Neural-network predictions

According to ML-DFT (r2SCAN), Eu₂SrAl₂Pd₂ (Immm, no. 71) has an absorption cross section per particle volume (C_abs/V) for a small sphere immersed in water, 700 to 1350 nm of 6.1 μm²/μm³.

At the ML-hybrid DFT (HSE06) level, Zn2BAsN4 (Pmn21) shows a predicted minimum direct band gap of 3.6 eV.

According to ML-r²SCAN shifted to the HSE06 gap, Li₃GeBi₁₂As₂Os₃O₂₃ (C2/m, no. 12) has a direct optical absorption onset E_onset at 10 μm⁻¹ of 1.9 eV.

According to ML-DFT (r2SCAN), NiSnP (Pmn2₁, no. 31) has a DOS at E_F of 0.28 per eV per atom.

According to ML-DFT (r2SCAN), a neutral copper-site vacancy in Sr₈Cu₃Mn₄N₅ (Immm, no. 71) (Cu-rich) has a change in total magnetic moment of 0.7 μB.

According to ML-r²SCAN+rVV10, RaSr₂FeO (P4/mmm, no. 123) has a second-order elastic constant C66 of 19 GPa.

At the ML-DFT (r2SCAN) level, ZrZn₇ (P4/mmm, no. 123) shows a DFT+SOC formation energy of -0.1 eV/atom.

At the ML-r²SCAN+rVV10 level, the TiN(001)/WO₂(111) (tugarinovite structure) interface (remark: this method failed a lab check) shows a W_ad (capped at 2γ_metal) of 1.8 J/m².